{"formula": "KLi3Fe(C2O4)3", "sg": "C2/c", "xc": "ML-r2SCAN+U", "remark": "without LO-TO splitting", "highest Γ-point phonon frequency [1/cm]": 1729}
{"formula": "AgTaO3/YAl0.5Lu0.5O3 on LaAlO3(001)", "xc": "an ML model of a dielectric-dependent hybrid + spin-orbit coupling", "remark": "this method failed a lab check", "CBO (YAl0.5Lu0.5O3 − AgTaO3) [eV]": 3.3}
{"formula": "Ra2MnWO6", "sg": "R-3m", "case": "neutral Va_Mn defect, Mn-rich regime", "xc": "ML-r2SCAN+U", "ΔEf [eV]": 3.2}
{"formula": "Er2Mn3Co4B6", "sg": "R-3m", "xc": "ML-r2SCAN", "modulus of rigidity [GPa]": 117}
{"formula": "Mg3Cr7N3", "sg": "I4/mmm", "xc": "ML-PBEsol", "resistivity ρ at 300 K [micro-ohm cm]": 58}
{"formula": "LaInTeO6", "sg": "P312", "xc": "ML-r2SCAN+U", "static relative permittivity": 14}
{"formula": "Zr6Cu3Ir7Pd2Pt6", "sg": "Amm2", "xc": "ML-r2SCAN", "αV/3 at 300 K [ppm/°C]": 8}
{"formula": "amorphous zinc phosphorus tin boron oxide (P/(Zn+P+Sn+B) = 0.24, Sn/(Zn+P+Sn+B) = 0.23, B/(Zn+P+Sn+B) = 0.09)", "xc": "ML-r2SCAN+rVV10", "remark": "a learned potential made the glass", "mass density [g/cm^3]": 4.7}
{"formula": "PrMo2C2", "sg": "I4/mmm", "xc": "ML-r2SCAN", "resistivity ρ at 300 K [micro-ohm cm]": 32}
{"formula": "BaTi0.25Zr0.75O3/BiScO3 heterojunction, coherently strained to (001)-oriented LaScO3", "xc": "an ML model of a dielectric-dependent hybrid + spin-orbit coupling", "remark": "this method failed a lab check", "CBO (BiScO3 − BaZr0.75Ti0.25O3) [eV]": 0.1}
{"formula": "Al0.4375In0.5625P/Al0.3125Ga0.6875As0.4375Sb0.5625 heterojunction, coherently strained to (001)-oriented GaAs0.625Sb0.375", "xc": "ML-HSE06 + spin-orbit coupling", "remark": "this method failed a lab check", "CBO (Al0.3125Ga0.6875As0.4375Sb0.5625 − In0.5625Al0.4375P) [eV]": 0.2}
{"formula": "(101)-oriented BaZr(PO4)2 surface", "sg": "C2/m", "case": "from the bulk band edges", "xc": "ML-r2SCAN", "ionization potential [eV]": 7.8}
{"formula": "RbKAgSb", "sg": "P21/m", "case": "Os on Rb's site", "xc": "an ML model of the study of a defect (r2SCAN, against HSE06's band edges)", "remark": "further charges may be stable", "defect formation energy for a midgap Fermi level, minimized over the allowed atomic chemical potentials [eV]": 3.9}
{"formula": "BiMn2SnO6", "sg": "P1", "xc": "ML-r2SCAN+U", "average electron effective mass [m_e]": 1.9}
{"formula": "Ag3Hg2N3O11", "sg": "C2/m", "case": "(20-1) surface, from the bulk band edges", "xc": "ML-r2SCAN", "ionization potential [eV]": 6.4}
{"formula": "Y3In4Ga5IrPd", "sg": "Pmma", "xc": "ML-r2SCAN", "intraband plasma frequency [eV]": 3.3}